Estimates for ideal, clean interfaces

Crystal, Method, Remark, Result
TiN (100) grown on LaSe (100), ML-r2SCAN+rVV10, -, work of separation (WoS) 1.1 J/m2
P-3m1 PtTe2(0001) on Im-3m Li(110), ML-r2SCAN+rVV10, -, work of separation (WoS) 1.5 J/m2
Mg (0001) grown on NbB (010), ML-r2SCAN+rVV10, -, work of separation (WoS) 2.7 J/m2
Ba (110)–Al-terminated Ti3AlC2 (0001) interface, ML-r2SCAN+rVV10, "this method has passed no lab check, and failed one on pairs that react", interfacial cleavage energy 1.6 J/m2
LaRu2 (111) grown on SnO2 (110), ML-r2SCAN+rVV10, this method failed a lab check: work of separation, work of separation (WoS) 2.4 J/m2
AuSn (10-11) grown on InSb (100), ML-r2SCAN+rVV10, this method failed a lab check: work of separation, work of separation (WoS) 1.2 J/m2
HfGe2 (001) grown on Pd2Si (10-10), ML-r2SCAN+rVV10, -, work of separation (WoS) 2.7 J/m2
Ti3AlC2 (0001) grown on Ba2ZnN2 (001), ML-r2SCAN+rVV10, this method failed a lab check: work of separation, work of separation (WoS) 1.1 J/m2
LaSn3 (110) grown on CuInSe2 (110), ML-r2SCAN+rVV10, this method failed a lab check: work of separation, work of separation (WoS) 1 J/m2
Cs (100) grown on Ca4Al6O13 (100), ML-r2SCAN+rVV10, this method failed a lab check: work of separation, work of separation (WoS) 0.5 J/m2
Co2Si (001) grown on Ti5Te4 (110), ML-r2SCAN+rVV10, -, work of separation (WoS) 1.7 J/m2
Pm-3m Ti3InN(111) on Fd-3m LuIr2(111), ML-r2SCAN+rVV10, -, work of separation (WoS) 5.1 J/m2
HfB12 (110) grown on Bi4Si3O12 (110), ML-r2SCAN+rVV10, this method failed a lab check: work of separation, work of separation (WoS) 1.6 J/m2
TaS2 (0001) grown on ScNi2 (111), ML-r2SCAN+rVV10, -, work of separation (WoS) 2.8 J/m2
HfGe2 (021) grown on HoTl (110), ML-r2SCAN+rVV10, -, work of separation (WoS) 2 J/m2
W5Si3 (110) grown on TiAl (101), ML-r2SCAN+rVV10, -, work of separation (WoS) 4.1 J/m2